Surrogate-model predictions

- R-3m La2GeI2(0001) with a P6_3/mmc PtSn(10-11) overlayer: ML-r2SCAN+rVV10 (remark: this method failed a lab check: work of separation) work of separation 0.5 J/m2
- Pnma PbBi2S4(001) with a Fm-3m AgCl(100) overlayer: ML-r2SCAN+rVV10 work of separation 0.7 J/m2
- Pm-3m ZrRu(100) with a P6/mmm NbAu2(10-10) overlayer: ML-r2SCAN+rVV10 work of separation 4.9 J/m2
- I4/mmm Ca4Bi2O(001) with a P2_12_12 Pd7Se4(100) overlayer: ML-r2SCAN+rVV10 (remark: this method failed a lab check: work of separation) work of separation 1.6 J/m2
- Cmcm ZrTe5(010) with a P-6m2 TaN(11-20) overlayer: ML-r2SCAN+rVV10 work of separation 1.2 J/m2
- Sr(111) coating on scheelite-type LiYF4(112): ML-r2SCAN+rVV10 (remark: this method failed a lab check: a work of adhesion's change between two substrates) work of separation 0.5 J/m2
- C2/m Al2O3(100) with an I4/mcm RbN3(112) overlayer: ML-r2SCAN+rVV10 work of separation 0.7 J/m2
- P6_322 BaAl2O4(0001) with a P-3m1 TiTe2(0001) overlayer: ML-r2SCAN+rVV10 (remark: this method failed a lab check: work of separation) work of separation 0.4 J/m2
- R-3m RbTmS2(10-14) with a R-3m As(0001) overlayer: ML-r2SCAN+rVV10 (remark: this method failed a lab check: work of separation) work of separation 0.3 J/m2
- F-43m CdS(110) with an I-42m Cu2CdGeTe4(001) overlayer: ML-r2SCAN+rVV10 work of separation 0.5 J/m2
- P6_3mc BeO(11-20) with a Fm-3m NiSi2(111) overlayer: ML-r2SCAN+rVV10 (remark: this method failed a lab check: work of separation) work of separation 0.5 J/m2
- Pnma CsPbBr3(010) with a Fm-3m Fe3Al(100) overlayer: ML-r2SCAN+rVV10 (remark: this method failed a lab check: work of separation) work of separation 1.1 J/m2
- Pbam Ru5Si3(110) with a Pmmn CuTe(001) overlayer: ML-r2SCAN+rVV10 work of separation 1.8 J/m2
- Fm-3m TaN(100) with a Fm-3m GdSb(100) overlayer: ML-r2SCAN+rVV10 work of separation 1.9 J/m2
- Pm-3m SrMnO3(110) with an I4/m Nb5Te4(100) overlayer: ML-r2SCAN+rVV10 (remark: this method failed a lab check: work of separation) work of separation 1.2 J/m2
- Pnma NiGe(101) with a P6_3/mmc PtSn(10-11) overlayer: ML-r2SCAN+rVV10 work of separation 2.5 J/m2
- P4_2/mnm RuO2(110) with a Fm-3m CoSi2(110) overlayer: ML-r2SCAN+rVV10 work of separation 2.9 J/m2
- R-3c Ni3C(01-12) on Fm-3m NaI(110): ML-r2SCAN+rVV10 (remark: this method failed a lab check: work of separation) work of separation 1 J/m2
- Cmmm Nb5B6(010) with a Pnma Co2Si(100) overlayer: ML-r2SCAN+rVV10 work of separation 6 J/m2
- V(110) coating on antifluorite-type Li2O(111): ML-r2SCAN+rVV10 (remark: this method failed a lab check: a work of adhesion's change between two substrates) work of separation 0.8 J/m2
- P-3m1 Ta2C(01-11) with an I4/mcm Cr5B3(101) overlayer: ML-r2SCAN+rVV10 work of separation 5.2 J/m2
- Fm-3m LiI(100) with a Pnma MoGe2(001) overlayer: ML-r2SCAN+rVV10 (remark: this method failed a lab check: work of separation) work of separation 0.5 J/m2
- Mo(110) coating on rhombohedral perovskite-type LaAlO3(11−20): ML-r2SCAN+rVV10 (remark: this method failed a lab check: a work of adhesion's change between two substrates) work of separation 1.9 J/m2
- Pm-3m K3OI(100) with an Aem2 Bi2TeO5(100) overlayer: ML-r2SCAN+rVV10 work of separation 1 J/m2
- P4/nmm CaHBr(001) with a P2_1/c TaON(111) overlayer: ML-r2SCAN+rVV10 work of separation 0.4 J/m2
- P-3m1 ZrTe2(0001) with a Cmcm YGe(111) overlayer: ML-r2SCAN+rVV10 work of separation 0.8 J/m2
- I4/mcm CoSn2(100) on P42/mnm IrO2(110): ML-r2SCAN+rVV10 work of separation 2.1 J/m2
- Fm-3m HfN(100) with a Cmcm CaTi2O4(001) overlayer: ML-r2SCAN+rVV10 work of separation 1.8 J/m2
- I4/mcm Mo2B(101) with a P-3m1 Ta2C(0001) overlayer: ML-r2SCAN+rVV10 work of separation 5.7 J/m2
- Cmcm ZrSi2(010) on I4/mcm Co2B(211): ML-r2SCAN+rVV10 work of separation 4.5 J/m2
- Cd(0001) on Ta-ended TaN(0001) (ε-TaN structure): ML-r2SCAN+rVV10 (remark: this method has passed no lab check, and failed one on pairs that react) work of separation 3.4 J/m2
- Fm-3m Yb(100) with a Pnma SrRuO3(010) overlayer: ML-r2SCAN+rVV10 work of separation 4.5 J/m2